monoclinic SrMoSiO5 (C2/c)
functional: ML-r²SCAN+U and PBEsol+U
electronic part of the relative permittivity (ε_el): 6.9

monoclinic CrNbO5 (C2)
functional: ML-HSE06 hybrid DFT
electronic part of the relative permittivity (ε_el): 4.9

hexagonal Sc2YP3O12 (P6_3/m)
functional: ML-HSE06, on the structure from r²SCANh
HSE06 electronic dielectric constant: 2.8

stannite-type Cu2CdGeTe4
functional: ML-r2SCAN meta-GGA
electronic part of the relative permittivity (ε_el): 14

hexagonal KZnSb (P6_3/mmc)
functional: ML-r2SCAN meta-GGA
electronic dielectric permittivity ε_el (r2SCAN meta-GGA): 9

hexagonal Dy2OSeF2 (P6_3/m)
functional: ML-r²SCAN0
electronic part of the relative permittivity (ε_el): 4.1

tetragonal Ba2CoO3F (P4/nmm)
functional: ML-HSE06 hybrid DFT
electronic part of the relative permittivity (ε_el): 4.2

triclinic KGaP2O7 (P-1)
functional: ML-r2SCAN meta-GGA
electronic part of the relative permittivity (ε_el): 2.6

triclinic VZnNi2O6 (P-1)
functional: ML-r²SCAN+U and HSE06
electronic part of the relative permittivity (ε_el): 6.1

monoclinic Zn8Ta7O24(PO4) (Pm)
functional: ML-HSE06 hybrid DFT
electronic part of the relative permittivity (ε_el): 3.5

tetragonal LiAlS2 (lithium aluminum disulfide) (I-42d)
functional: ML-r²SCANh
electronic part of the relative permittivity (ε_el): 3.9

orthorhombic Sn2GeO6 (P2_12_12_1)
functional: ML-HSE06 hybrid DFT
electronic part of the relative permittivity (ε_el): 3.9

monoclinic Cu2La5Nb4O21 (C2)
functional: ML-HSE06 hybrid DFT
electronic part of the relative permittivity (ε_el): 5.7

triclinic W7PoO24 (P1)
functional: ML-HSE06 hybrid DFT
electronic part of the relative permittivity (ε_el): 5.1

C8H7ClO3 (P21)
functional: ML-HSE06 hybrid DFT
electronic part of the relative permittivity (ε_el): 2.8

rhombohedral Tm2Te2Se (R-3m)
functional: ML-r²SCAN and r²SCAN+rVV10
electronic part of the relative permittivity (ε_el): 7.7

monoclinic CaLaFePbO6 (Pc)
functional: ML-HSE06 hybrid DFT
electronic part of the relative permittivity (ε_el): 5.0

NiPtF4 (P-1)
functional: ML-r2SCAN meta-GGA
electronic part of the relative permittivity (ε_el): 3.6

rhombohedral Sr3La4O9 (R32)
functional: ML-r2SCAN meta-GGA
electronic part of the relative permittivity (ε_el): 3.9

orthorhombic AlO (aluminium(II) oxide) (Immm)
functional: ML-HSE06 hybrid DFT
electronic part of the relative permittivity (ε_el): 3.6

trigonal BaSrV4N8 (P-31m)
functional: ML-HSE06 hybrid DFT
electronic part of the relative permittivity (ε_el): 7.0

SrH2 (Pnma)
functional: ML-r2SCAN meta-GGA
electronic part of the relative permittivity (ε_el): 3.8

ScAsO4·H2O (P-1)
functional: ML-HSE06 hybrid DFT
electronic part of the relative permittivity (ε_el): 3.0

monoclinic Ba3Co5F23 (C2/m)
functional: ML-r²SCAN+U and HSE06
electronic part of the relative permittivity (ε_el): 2.7